Values estimated by a neural network for possibly hypothetical materials (not first-principles results).

Formula; Space group; Theory; Remark; Highest phonon wavenumber at q = 0 (without LO–TO splitting) [1/cm]
CaLa17Sc6O36; P1; ML-r²SCAN; without LO-TO splitting; 592
Th2Pb2MoS6; C2/m; ML-r²SCAN; without LO-TO splitting; 305
SrCaHoErO5; Ima2; ML-r²SCAN; without LO-TO splitting; 645
BaSnV2O8; C2; ML-r²SCAN; without LO-TO splitting; 948
Gd8Si3Ge3S24; R3c; ML-r²SCAN; without LO-TO splitting; 532
Cu2GeSe2S; Imm2; ML-r²SCAN; without LO-TO splitting; 346
CuScO(AsO4); Pnma; ML-r2SCAN+U; without LO-TO splitting; 925
Fr2HgTe2; C2/m; ML-r²SCAN; without LO-TO splitting; 197
MgCd4O5; R-3m; ML-r²SCAN; without LO-TO splitting; 517
Na2Cr2SbS6; C2/m; ML-r²SCAN; without LO-TO splitting; 338
Y2NiTiO6; C2221; ML-r2SCAN+U; without LO-TO splitting; 737
Ca3MgTi2O8; P-1; ML-r2SCAN+U; without LO-TO splitting; 815